Surrogate-model predictions

We ran estimated DFT-HSE06 on a complex of an interstitial Cr atom and La at the Zn position (Cr_{i}–La_{Zn}) in zinc oxide ZnO and found that its binding energy (positive if they attract) (La_Zn(+1) + Cr_i(0) → La_Zn–Cr_i(+1)) is 0.18 eV.
When a complex of an interstitial Cu atom and B at the Y position (Cu_{i}–B_{Y}) in cubic Y2O3 is calculated with ML-estimated DFT-HSE06 (remark: shallow levels aren't counted), the transition level above valence band (+3/+2) is 0.67 eV.
We ran estimated DFT-HSE06 on Na on Mg's site next to interstitial F in MgO (space group Fm-3m) and found that its binding energy (positive if they attract) (Fermi level at the conduction band's bottom) is -0.03 eV.
When a complex of Y at the Ti position and Lu at the Ti position (YTi–LuTi) in anatase TiO2 (space group I4_1/amd, no. 141) is calculated with surrogate DFT-HSE06, the binding energy (positive if they attract) (Lu_Ti(0) + Y_Ti(0) → Lu_Ti–Y_Ti(0)) is 0.32 eV.
We ran ML-DFT-HSE06 on a complex of an interstitial Li atom and an interstitial Cl atom (Li_{i}–Cl_{i}) in C (space group Fd-3m, no. 227) and found that its binding energy (positive if they attract) (Cl_i(0) + Li_i(+1) → Cl_i–Li_i(+1)) is 1.56 eV.
When a complex of an interstitial Cu atom and Li at the Sc position (Cu_{i}–Li_{Sc}) in cubic Sc2O3 (space group Ia-3, no. 206) is calculated with ML-predicted DFT-HSE06 (remark: shallow levels aren't counted), the transition level above valence band (0/-1) is 3.14 eV.
We ran estimated DFT-HSE06 on Se on Te's site next to interstitial C in zinc-blende CdTe (space group F-43m) and found that its binding energy (positive if they attract) (Se_Te(0) + C_i(0) → Se_Te–C_i(0)) is 0.38 eV.
We ran ML-estimated DFT-HSE06 on a complex of K at the Ga position and Ca at the Ga position (KGa–CaGa) in gallium nitride GaN and found that its binding energy (positive if they attract) (Ca_Ga(-1) + K_Ga(0) → Ca_Ga–K_Ga(-1)) is 0.46 eV.
When a complex of an interstitial vanadium atom and an interstitial Na atom in ferroelectric orthorhombic HfO2 is calculated with estimated DFT-HSE06, the binding energy (positive if they attract) (Na_i(+1) + vanadium_i(+2) → Na_i–vanadium_i(+3)) is -0.24 eV.
When a complex of Ti at the In position and Ca at the Zn position (TiIn–CaZn) in indium gallium zinc oxide InGaZnO4 (space group P2/m, no. 10) (compositionally ordered alloy) is calculated with estimated DFT-HSE06, the binding energy (positive if they attract) (Ca_Zn(0) + Ti_In(+1) → Ca_Zn–Ti_In(+1)) is 0.13 eV.
When P on S's site next to Si on W's site in 2H-WS2 (space group P63/mmc) is calculated with ML-estimated DFT-HSE06, the binding energy (positive if they attract) (P_S(0) + Si_W(0) → P_S–Si_W(0)) is 0.44 eV.
When a complex of an interstitial C atom and Be at the In position (C_{i}–Be_{In}) in indium phosphide InP is calculated with ML-estimated DFT-HSE06, the binding energy (positive if they attract) (Be_In(-1) + C_i(+2) → Be_In–C_i(+1)) is 1.83 eV.
When a complex of substitutional Se and substitutional Mo (SeSi–MoSi) in Si is calculated with surrogate DFT-HSE06, the binding energy (positive if they attract) (Fermi level at mid-gap) is 1.05 eV.
When a complex of Mo at the Ga position and Cu at the Ga position (MoGa–CuGa) in beta-Ga2O3 (space group C2/m, no. 12) is calculated with surrogate DFT-HSE06 (remark: shallow levels aren't counted), the transition level below conduction band (+1/0) is 1.92 eV.
When a complex of Y at the In position and Si at the In position (YIn–SiIn) in c-In2O3 is calculated with ML-DFT-HSE06, the binding energy (positive if they attract) (between neutral defects) is 0.19 eV.
When Fe hopping between interstitial positions in monoclinic ZrO2 (2+ charge state) is calculated with ML-predicted DFT-r2SCAN, the migration barrier is 3.22 eV.
When a complex of Cd at the Zr position and Be at the Zr position (CdZr–BeZr) in zircon (ZrSiO4) is calculated with ML-estimated DFT-HSE06 (remark: shallow levels aren't counted), the transition level above valence band (-1/-2) is 1.38 eV.
When Pt hopping between interstitial positions in zinc-blende BN (1+ charge state) is calculated with surrogate DFT-r2SCAN, the migration barrier is 1.52 eV.
When a complex of an interstitial O atom and In at the Si position (O_{i}–In_{Si}) in 4H-SiC is calculated with ML-predicted DFT-HSE06, the binding energy (positive if they attract) (In_Si(-1) + O_i(+1) → In_Si–O_i(0)) is 0.89 eV.
When a complex of P at the O position and Cl at the O position (PO–ClO) in fluorite CeO2 is calculated with ML-estimated DFT-HSE06 (remark: shallow levels aren't counted), the transition level above valence band (+2/0) is 2.09 eV.
We ran estimated DFT-HSE06 on a complex of Nb at the Hf position and Ga at the Si position (NbHf–GaSi) in HfSiO4 (space group I4_1/amd, no. 141) and found that its binding energy (positive if they attract) (Ga_Si(-1) + Nb_Hf(+1) → Ga_Si–Nb_Hf(0)) is 0.65 eV.
When a complex of Si at the As position and Hf at the Ga position (SiAs–HfGa) in gallium arsenide GaAs is calculated with ML-estimated DFT-HSE06, the binding energy (positive if they attract) (between neutral defects) is 1.76 eV.
We ran estimated DFT-HSE06 on a complex of Ti at the W position and C at the Se position (TiW–CSe) in 2H-WSe2 (remark: shallow levels aren't counted) and found that its transition level above valence band (-1/-2) is 0.8 eV.
When a complex of Te at the O position and Li at the Al position (TeO–LiAl) in alpha-Al2O3 is calculated with ML-DFT-HSE06 (remark: shallow levels aren't counted), the transition level below conduction band (+2/0) is 5.96 eV.
When a complex of Sc at the Al position and As at the N position (ScAl–AsN) in aluminum nitride AlN is calculated with surrogate DFT-HSE06, the binding energy (positive if they attract) (As_N(+3) + Sc_Al(0) + h⁺ → As_N–Sc_Al(+4)) is 0.66 eV.
When Ga migration by the interstitial mechanism in ZnSe (space group F-43m) (zinc-blende, charge +1) is calculated with ML-predicted DFT-r2SCAN, the migration barrier is 0.91 eV.
When a complex of Mg at the Cu position and La at the Cu position (MgCu–LaCu) in copper oxide Cu2O (space group Pn-3m, no. 224) is calculated with surrogate DFT-HSE06, the binding energy (positive if they attract) (Fermi level at the valence band's top) is -2.06 eV.
When C migration by the vacancy mechanism in Si3N4 (space group P63/m) (β-phase, on N's site, paired with a vacancy of N, charge +2) is calculated with ML-DFT-r2SCAN, the migration barrier is 4.13 eV.
We ran surrogate DFT-HSE06 on a complex of N at the O position and Al at the Si position (NO–AlSi) in low quartz (SiO2) and found that its binding energy (positive if they attract) (Al_Si(+1) + N_O(+1) + h⁺ → Al_Si–N_O(+3)) is 3.19 eV.
When a complex of P at the O position and C at the Sn position (PO–CSn) in rutile SnO2 (space group P4_2/mnm, no. 136) is calculated with ML-estimated DFT-HSE06, the binding energy (positive if they attract) (Fermi level at the conduction band's bottom) is 2.06 eV.
When a complex of an interstitial O atom and an interstitial C atom (O_{i}–C_{i}) in gallium antimonide GaSb is calculated with ML-DFT-HSE06, the binding energy (positive if they attract) (C_i(0) + O_i(0) → C_i–O_i(0)) is 0.75 eV.
We ran ML-DFT-HSE06 on a complex of a Ga monovacancy and a Ga monovacancy (VGa–VGa) in gallium phosphide GaP and found that its binding energy (positive if they attract) (between neutral defects) is 1.09 eV.